Calculated results with some random noise added

baddeleyite-type hafnium oxide, pair made of Hf-site La and Hf-site Nb (La(Hf)–Nb(Hf)); approximate HSE06 (remark: the host may rearrange around La_Hf(+1)); pairing energy for (La(Hf)–Nb(Hf))^2+ formed from La(Hf)^+ + Nb(Hf)^+ (isolated defects minus complex) 0.49 eV
alpha-alumina, pair made of Al-site Ge and Al-site Hf (Ge(Al)–Hf(Al)); approximate HSE06; pairing energy for neutral defects (isolated defects minus complex) 2.75 eV
monoclinic ordered Hf0.5Zr0.5O2 (Pc, No. 7), pair made of Zr-site Al and Zr-site La (Al(Zr)–La(Zr)), atomically ordered alloy; approximate HSE06; pairing energy for (Al(Zr)–La(Zr))^2- formed from Al(Zr)^- + La(Zr)^- (isolated defects minus complex) 0.25 eV
4H-SiC (P63mc), As on Si's site next to Ge on Si's site; approximate HSE06; pairing energy for neutral defects (isolated defects minus complex) 0.11 eV
wurtzite GaN (P63mc), Al on Ga's site next to Cd on Ga's site; approximate HSE06; pairing energy for neutral defects (isolated defects minus complex) 0.37 eV
wurtzite ZnO (P63mc), Cl on O's site next to a vacancy of O; approximate HSE06; pairing energy for neutral defects (isolated defects minus complex) 0.33 eV
h-boron nitride, pair made of B-site Al and B on the N site (Al(B)–B(N)); approximate HSE06; pairing energy for (Al(B)–B(N))^0 formed from Al(B)^0 + B(N)^0 (isolated defects minus complex) 0.52 eV
monoclinic zirconia (P21/c, No. 14), pair made of Zr-site Ga and Zr-site Ta (Ga(Zr)–Ta(Zr)); approximate HSE06; pairing energy for Fermi level in the middle of the gap (isolated defects minus complex) 0.51 eV
zinc-blende gallium phosphide, pair made of Ga-site Cd and a P vacancy (Cd(Ga)–V(P)); approximate HSE06 (remark: v_P can rearrange into a lower defect); pairing energy for (Cd(Ga)–V(P))^2+ formed from Cd(Ga)^- + V(P)^3+ (isolated defects minus complex) 0.9 eV
beta-Ga2O3 (C2/m), Zn on Ga's site next to interstitial Li; approximate HSE06; pairing energy for (Zn(Ga)–Li(i))^2+ formed from Zn(Ga)^+ + Li(i)^+ (isolated defects minus complex) 0.07 eV
bixbyite In2O3 (Ia-3), N on O's site next to Si on In's site; approximate HSE06; pairing energy for neutral defects (isolated defects minus complex) 1.55 eV
beta-silicon nitride, pair made of N-site O and an interstitial O atom (O(N)–O(i)); approximate HSE06 (remark: the host may rearrange around O_i(-2)); pairing energy for (O(N)–O(i))^- formed from O(N)^+ + O(i)^2- (isolated defects minus complex) 3.5 eV
wurtzite aluminum nitride, pair made of Al-site Li and Al-site Li (Li(Al)–Li(Al)); approximate HSE06 (remark: Li_Al–Li_Al can rearrange into a lower defect); pairing energy for (Li(Al)–Li(Al))^3- formed from Li(Al)^2- + Li(Al)^- (isolated defects minus complex) -0.31 eV
diamond cubic silicon, pair made of substitutional Au and an interstitial C atom (Au(Si)–C(i)); approximate HSE06 (remark: Au_Si–C_i(-1) can rearrange into a lower defect; Au_Si–C_i can rearrange into a lower defect); pairing energy for (Au(Si)–C(i))^- formed from Au(Si)^- + C(i)^0 (isolated defects minus complex) 1.63 eV
wurtzite beryllium oxide, pair made of a Be vacancy and an O vacancy (V(Be)–V(O)); approximate HSE06; pairing energy for (V(Be)–V(O))^0 formed from V(Be)^2- + V(O)^2+ (isolated defects minus complex) 4.23 eV
sinoite (disilicon dinitride oxide), pair made of Si-site Al and an interstitial H atom (Al(Si)–H(i)); approximate HSE06; pairing energy for (Al(Si)–H(i))^+ formed from Al(Si)^0 + H(i)^+ (isolated defects minus complex) 0.47 eV
quartz (silica) (P3221, No. 154), pair made of O-site C and an interstitial K atom (C(O)–K(i)); approximate HSE06 (remark: C_O–K_i(+2) may not be converged); pairing energy for (C(O)–K(i))^2+ formed from C(O)^+ + K(i)^+ (isolated defects minus complex) 0.31 eV
monoclinic IGZO (P2/m, No. 10), pair made of Zn-site Li and Zn-site Li (Li(Zn)–Li(Zn)), atomically ordered alloy; approximate HSE06 (remark: the host may rearrange around Li_Zn–Li_Zn(+1); a lower state of Li_Zn–Li_Zn(+1) may be missing); pairing energy for (Li(Zn)–Li(Zn))^+ formed from Li(Zn)^0 + Li(Zn)^+ (isolated defects minus complex) 0.24 eV
cubic scandium oxide (Ia-3, No. 206), pair made of Sc-site Mg and Sc-site Mg (Mg(Sc)–Mg(Sc)); approximate HSE06; pairing energy for (Mg(Sc)–Mg(Sc))^0 formed from Mg(Sc)^0 + Mg(Sc)^0 (isolated defects minus complex) 1 eV
hexagonal La2O3 (P-3m1), Al on La's site next to Ge on La's site; approximate HSE06; pairing energy for Fermi level at the conduction band minimum (isolated defects minus complex) 0.32 eV